| Formula | Symmetry | System | Functional | Remark | Result |
|---|---|---|---|---|---|
| tetragonal Pt3Mo9Ni3Be6N5 | P4mm, no. 99 | point defect V_Mo^{×}, Mo-rich conditions | ML-DFT (r2SCAN) | - | formation energy 1.9 eV |
| ScAs on F-terminated diamond(001) | - | - | ML-r2SCAN with HSE06 band edges | this method failed a lab check | electron barrier 0.8 eV |
| junction between In0.1875Al0.6875Ga0.125N and AlxGa1−xN (x = 0.875), coherently strained to (10−10)-oriented AlN | - | - | ML-HSE06 + SOC | this method failed a lab check | electron barrier from the first layer into the second 1.0 eV |
| tetragonal AgLiO | I4/mmm, no. 139 | (110)-oriented surface | an ML model of the study of adsorption in HSE06+D4 (starting from r2SCAN's structures) | - | adsorption energy of CO by HSE06+D4 -0.9 eV |
| tetragonal Bi2IrMn4 | I4/mcm, no. 140 | - | ML-DFT (r2SCAN) | - | plasma frequency 2.4 eV |
| hexagonal Cu5AgS3 | P6322, no. 182 | - | ML-r2SCAN+rVV10 | - | shear modulus 18 GPa |
| orthorhombic SnAuYTe3 | Cmcm, no. 63 | - | ML-hybrid DFT (HSE06) | - | estimated band gap 0.5 eV |
| monoclinic Sb2Se3 | C2/m, no. 12 | point defect Sb_Se, growth conditions giving the lowest defect formation energy | ML-r2SCAN+rVV10 with HSE06 band edges | further charges may be stable | formation energy with Fermi level in mid gap 0.7 eV |
| Fm-3m TaC(100) on R-3m YOF(0001) | - | - | ML-r2SCAN+rVV10 with HSE06 band edges | this method failed a lab check | electron barrier 1.9 eV |
| tetragonal Ir5NiRu2B2 | P4/mbm, no. 127 | (110)-oriented surface | ML-RPBE | - | adsorption energy of OH by RPBE -0.1 eV |
| monoclinic Ta2ZrMgO8 | P2, no. 3 | - | ML-r2SCAN+rVV10 | - | estimated band gap 4.4 eV |
| amorphous Al48In38Ge14 oxide | - | - | ML-r2SCAN+rVV10 | a learned potential made the glass | Young's modulus 119 GPa |
| 71B2O3-21P2O5-8Y2O3 glass (mol%) | - | - | ML-DFT (r2SCAN) | a learned potential made the glass | static dielectric constant 4.7 |
| monoclinic Rh6Zn3ScCe3Sr4 | C2/m, no. 12 | - | ML-DFT (r2SCAN) | - | shear modulus 19 GPa |
| Ni5Ga3 on top of 4H-SiC(000-1) | - | - | ML-r2SCAN with HSE06 band edges | this method failed a lab check | electron barrier 1.2 eV |
| Y6ZnSe5 | P4/mmm | - | ML-optB88-vdW | - | formation energy -1.7 eV per atom |